Estimates for ideal, clean interfaces

film of LaPd3(100) on Li3N(10-10) / estimated r2SCAN+rVV10 (remark: this method failed a lab check: work of separation) / work of separation (WoS): 1.6 J m-2
film of SrO2(001) on PtP2(100) / estimated r2SCAN+rVV10 / work of separation (WoS): 1.69 J m-2
film of Ta3B2(100) on Au(110) / estimated r2SCAN+rVV10 / work of separation (WoS): 3.86 J m-2
interface between Sc(0001) and HfSi2(101) / estimated r2SCAN+rVV10 (remark: this method has passed no lab check, and failed one on pairs that react) / interfacial cleavage energy: 3.18 J m-2
I4/mmm TiAl3(101) on P6422 TaSi2(10-11) / estimated r2SCAN+rVV10 / work of separation (WoS): 3.24 J m-2
film of Sc2S3(001) on YNiBi(110) / estimated r2SCAN+rVV10 / work of separation (WoS): 1.03 J m-2
film of Ca3WO6(001) on Pb2OClF(010) / estimated r2SCAN+rVV10 / work of separation (WoS): 0.54 J m-2
film of Mo3Ga(110) on TaRuSb(110) / estimated r2SCAN+rVV10 (remark: this method failed a lab check: work of separation) / work of separation (WoS): 3.8 J m-2
film of NiGe(011) on Ni5Ge3(110) / estimated r2SCAN+rVV10 / work of separation (WoS): 2.81 J m-2
film of Pt3Te4(0001) on InSe(0001) (P-6m2) / estimated r2SCAN+rVV10 (remark: this method failed a lab check: work of separation) / work of separation (WoS): 0.35 J m-2
film of Ni(111) on TiGa3(112) / estimated r2SCAN+rVV10 / work of separation (WoS): 3.84 J m-2
film of InGaSb2(100) [zincblende (110)] on SrCN2(01-12) / estimated r2SCAN+rVV10 / work of separation (WoS): 0.38 J m-2
Pm-3n V3Sn(100) on I4/mcm Fe2B(001) / estimated r2SCAN+rVV10 / work of separation (WoS): 5.13 J m-2
film of Ni3Si(100) on Hf2Te(001) / estimated r2SCAN+rVV10 / work of separation (WoS): 2.75 J m-2
film of SrSn(010) on Co2Si(101) / estimated r2SCAN+rVV10 / work of separation (WoS): 1.83 J m-2
film of AlAs(110) on RbF(100) / estimated r2SCAN+rVV10 / work of separation (WoS): 0.21 J m-2
film of Ni(111) on ZrC(100) / estimated r2SCAN+rVV10 / work of separation (WoS): 2.87 J m-2
film of AgIn5Se8(001) on Ba2CaWO6(110) / estimated r2SCAN+rVV10 / work of separation (WoS): 0.66 J m-2
film of Pd3Sn(110) on W2B(001) / estimated r2SCAN+rVV10 / work of separation (WoS): 4.31 J m-2
film of YRh2(110) on Sc2Se3(001) / estimated r2SCAN+rVV10 (remark: this method failed a lab check: work of separation) / work of separation (WoS): 1.99 J m-2
film of NbAs2(001) on ThO2(110) / estimated r2SCAN+rVV10 (remark: this method failed a lab check: work of separation) / work of separation (WoS): 1.47 J m-2
film of PrCd(111) on cubic ZnS(110) / estimated r2SCAN+rVV10 (remark: this method failed a lab check: work of separation) / work of separation (WoS): 1.54 J m-2
film of HgPo(100) on Ba3In2O6(001) / estimated r2SCAN+rVV10 (remark: this method failed a lab check: work of separation) / work of separation (WoS): 0.59 J m-2
interface between Pb(111) and Hf-terminated SrHfO3(010) / estimated r2SCAN+rVV10 (remark: this method failed a lab check: a work of adhesion's change between two substrates) / interfacial cleavage energy: 0.62 J m-2
film of Mo(110) on AlAs(110) / estimated r2SCAN+rVV10 (remark: this method failed a lab check: work of separation) / work of separation (WoS): 2.68 J m-2
R-3c GaBO3(10-11) on Pnma SrCaSi(100) / estimated r2SCAN+rVV10 / work of separation (WoS): 1.77 J m-2
R-3m Sb(0001) on I-42m Cu2CdSiTe4(110) / estimated r2SCAN+rVV10 (remark: this method failed a lab check: work of separation) / work of separation (WoS): 0.35 J m-2
film of TiB2(10-11) on MgCl2(0001) / estimated r2SCAN+rVV10 (remark: this method failed a lab check: work of separation) / work of separation (WoS): 0.36 J m-2
film of PtSn(10-11) on TiRu(111) / estimated r2SCAN+rVV10 / work of separation (WoS): 3.92 J m-2
P63/mmc Ru(10-10) on P4/mmm FePd(001) / estimated r2SCAN+rVV10 / work of separation (WoS): 5.75 J m-2
P4/mbm V3B2(201) on I-4 Zr3Te(110) / estimated r2SCAN+rVV10 / work of separation (WoS): 4.27 J m-2
film of WSi2(001) on AlInN2(010) [wurtzite (10-10)] / estimated r2SCAN+rVV10 (remark: this method failed a lab check: work of separation) / work of separation (WoS): 3 J m-2